Q: What does ML-r²SCAN with HSE06's shift give for glassy silicon barium oxynitride (Ba/(Si+Ba) = 0.19, N/(N+O) = 0.1) (remark: a learned potential made the glass; this method failed a lab check)?
A: The predicted Tauc gap is 5.8 eV.